A fitted model's guesses for possibly hypothetical materials.

LaTi4Ga2 (space group Cmmm), (111) surface
functional: ML-r2SCAN
work function: 3.64 eV

amorphous Si14Sb4Ge64S18
functional: ML-r2SCAN+rVV10
remark: a learned potential made the glass
formation energy: 0.02 eV/atom

CaPb15S16 (space group Cm)
functional: ML-HSE06+D3
predicted band gap: 1.20 eV

ordered Mg0.2Zn0.8O (210) (space group I-4), from the bulk band edges
functional: ML-r2SCAN
ionization energy: 6.04 eV

Co5Y3 (space group I4/mcm), (101) surface
functional: ML-r2SCAN
work function: 3.14 eV

Hg0.5Zn0.5S0.3125Te0.6875/Al0.75Ga0.25Sb on GaSb(001)
functional: ML-HSE06 with spin–orbit coupling
remark: this method failed a lab check
hole barrier from the first layer into the second: -0.32 eV

CaCu2SiOSe3 (001) (space group Cm)
functional: ML-r2SCAN
surface energy: 0.37 J/m2

CdZnSi2P4 (space group I-4), substitutional In impurity at the Cd site, optimal growth conditions for forming the defect
functional: ML-r2SCAN with HSE06 band edges
remark: further charges may be stable
formation energy with Fermi level in mid gap: -0.08 eV

TiTcFeSb (space group F-43m), temperature: 300
functional: ML-r2SCAN
mean lattice thermal conductivity with one isotope of each element at 300 K by the Boltzmann equation in r2SCAN: 22.3 W/(m K)

AlGaAs (68.75% Al)/In0.25Al0.75As0.375P0.625 (substrate: Al0.25Ga0.75P(001))
functional: ML-HSE06 with spin–orbit coupling
remark: this method failed a lab check
hole barrier from the first layer into the second: 0.33 eV

Ba2Al4As3N9 (space group Pnnm)
functional: ML-r2SCAN
mean linear thermal expansion at 300 K: 5.9 ppm/K

bilayer LaAsS4
functional: ML-r2SCAN+rVV10
remark: this method failed a lab check
work of separation: 0.264 J/m²